Neural-network predictions for materials that may not exist (not first-principles results):

Crystal & Space group & System & Theory & Remark & Result \\
\hline
monoclinic SnAg$_6$Mg$_2$ & No. 12 & (11$\bar{1}$) facet & ML-r2SCAN meta-GGA & - & surface energy 0.9 J/m² \\
a-HfAlTaO$_x$ (Hf:Al:Ta = 52:42:6) & - & - & ML-r2SCAN meta-GGA & a learned potential made the glass & static dielectric constant 15 \\
triclinic MoNdO$_4$Br & No. 2 & - & ML-HSE06 hybrid DFT & 4f levels left out & estimated band gap 2.9 eV \\
NbN (100) (Fm$\bar{3}$m)/MgS (100) (Fm$\bar{3}$m) interface & - & - & ML-r2SCAN+rVV10 with HSE06 band edges & this method failed a lab check & electron barrier 0.9 eV \\
VFeSb (110) (F$\bar{4}$3m)/RbLaSe$_2$ (10$\bar{1}$4) (R$\bar{3}$m) interface & - & - & ML-r2SCAN+rVV10 with HSE06 band edges & - & valence offset (film less substrate) 1.5 eV \\
amorphous Si56Y23Ge21 oxide & - & - & ML-r2SCAN+rVV10 & a learned potential made the glass & Young's modulus 72 GPa \\
BaZnOS (010) (Cmcm)/AlGaAs$_2$ (112) (P$\bar{4}$m2) [zincblende (110)] interface & - & - & ML-r2SCAN+rVV10 with HSE06 band edges & - & valence offset (film less substrate) -1.9 eV \\
monoclinic IrN$_2$ (iridium pernitride) & No. 14 & Li in an interstitial position & an ML model of the study of a defect (r2SCAN, against HSE06's band edges) & further charges may be stable & defect's formation energy in mid-gap, under the growth that favours it 3.0 eV \\
tetragonal CdAg$_2$SiO$_5$ & No. 119 & - & ML-r2SCAN+rVV10 & - & formation energy -1.3 eV per atom \\
Pm-3m ErMg(100) on P21/m Zn3Mo2O9(001) & - & - & ML-r2SCAN+rVV10 with HSE06 band edges & this method failed a lab check; 4f levels left out & electron barrier 0.8 eV \\
monoclinic GaLuBa$_2$Se$_5$ & No. 12 & - & ML-r2SCAN+rVV10 & without LO-TO splitting & highest zone-center phonon frequency 273 cm⁻¹ \\
rhombohedral Cd$_2$Ca$_2$As$_2$S & No. 166 & (11$\bar{2}$0) facet & ML-r2SCAN+rVV10 & - & ionization potential 4.3 eV \\
orthorhombic PtCu$_6$O$_8$ & No. 63 & (130) facet & ML-r2SCAN meta-GGA & - & ionization potential 5.5 eV \\
trigonal Ga$_4$As$_2$O$_9$ & No. 150 & - & ML-r2SCAN+rVV10 & - & formation energy -1.8 eV per atom \\
orthorhombic BeSiP$_2$ & No. 33 & Sc substituting for Be & ML-HSE06 hybrid DFT & further charges may be stable & transition level above valence band (0/-1) 2.1 eV \\
YPt$_2$/4H-SiC (000$\bar{1}$) contact & - & - & ML-r2SCAN meta-GGA & - & interface energy 1.1 J/m² \\
amorphous Zr83Y17 oxide & - & - & ML-r2SCAN meta-GGA & a learned potential made the glass & static dielectric constant 23 \\
orthorhombic PtAlYSr & No. 38 & - & ML-r2SCAN meta-GGA & - & plasma frequency 3.3 eV \\
PrPdVO6 & Pmm2 & - & ML-r2SCAN meta-GGA & - & formation energy -2.2 eV per atom \\
monolayer α-In$_2$Se$_3$ (octahedral In down)/VTe$_2$ & - & - & ML-r2SCAN+rVV10 & - & unrelaxed work of separation 0.3 J/m² \\
NiSeO$_3$ (2L) & - & - & ML-r2SCAN+rVV10 & this method failed a lab check & work of separation 0.34 J/m² \\
W & Pm-3n & dilute Zr solute & ML-r2SCAN meta-GGA & - & heat of solution from its element 0.5 eV \\
tetragonal Ni$_4$Zn$_2$Mn & No. 107 & (110) facet & ML-BEEF-vdW, on RPBE's structures & - & adsorption energy of CO by BEEF-vdW -1.7 eV \\
Fm-3m Ag(111) on F-43m AlP(110) & - & - & ML-r2SCAN+rVV10 with HSE06 band edges & this method failed a lab check & electron barrier 0.8 eV \\